These calculated values have been blurred a little, so none is exact

yttrium aluminum garnet (Y$_{3}$Al$_{5}$O$_{12}$) in Ia$\bar{3}$d, In diffusing interstitially, garnet, 1+ charge state by approximate DFT-r2SCAN => migration barrier (in all three dimensions) 0.76 eV